Task: estimate the ML-r2SCAN+rVV10 result for TiS₃(001) [P2₁/m] on a CaZrO₃(100) [Pnma] substrate (remark: this method failed a lab check).
Answer: work of separation 0.38 J/m²

Q: What does ML-r2SCAN with hybrid band edges give for amorphous Si0.7Sn0.3O2 on 4H-SiC (remark: a learned potential made the glass; this method failed a lab check)?
A: The electron barrier is 0.40 eV.

Task: estimate the ML-r²SCAN result for Rb₂BiSbF₈ (P2₁).
Answer: hole mass 5.0 m_e

Task: estimate the ML-HSE result for Sr3TbRhO6 (R-3c) (remark: 4f levels left out).
Answer: estimated band gap 4.09 eV

Task: estimate the ML-r²SCAN result for LaEu3Zn3As2Ru9 (P3m1).
Answer: plasma frequency 2.45 eV

Q: What does ML-r²SCAN give for IrCo/amorphous SiO₂ (remark: a learned potential made the glass; this method failed a lab check)?
A: The effective work function is 4.71 eV.

Q: What does ML-HSE give for NaSr3PtO6 (R-3c)?
A: The estimated band gap is 0.04 eV.

Task: estimate the ML-r2SCAN+U result for Sr₂NiF₈ (C2/m) (at 300 K).
Answer: isotopically pure lattice thermal conductivity 1.71 W/(m K)

Q: What does ML-r²SCAN give for Ca₁₉Bi₈N₇ (Fm3̄m)?
A: The estimated band gap is 0.00 eV.

Q: What does ML-r2SCAN+rVV10 with HSE06 band edges give for the Bi₄Ge₃O₁₂(100) [I4̄3d]/ZrO₂(100) [Pca2₁] heterointerface, coincidence cell 3?
A: The valence offset (film less substrate) is 0.50 eV.

Q: What does ML-r²SCAN give for the (112̄0) surface of Fe₃Rh₄Si (R3̄m)?
A: The work function is 4.80 eV.

Q: What does ML-r²SCAN give for Ru₂MnCo₂Si₅ (C2/c)?
A: The shear modulus is 110 GPa.

Q: What does ML-HSE06 with spin–orbit coupling give for In0.5625Al0.4375P/GaAs0.1875P0.8125 on GaP(001) (remark: this method failed a lab check)?
A: The electron barrier from the first layer into the second is 0.42 eV.

Task: estimate the ML-r²SCAN result for an isolated Cr solute atom in zirconium (Zr) (P6₃/mmc).
Answer: heat of solution from its element 0.77 eV

Task: estimate the ML-r2SCAN+rVV10 with HSE06 band edges result for the SrIn₂O₄(001) [Pnma]/TeO₂(110) [P4₁2₁2] heterointerface.
Answer: valence offset (film less substrate) -0.58 eV

Task: estimate the ML-HSE result for (N2H5)4(As4O12) (Pmm2).
Answer: estimated band gap 5.67 eV